Estimated by a model fitted to DFT

monoclinic HfO2, P_O-Cu_i complex | surrogate HSE06 | binding energy of the pair in charge state +1 1.31 eV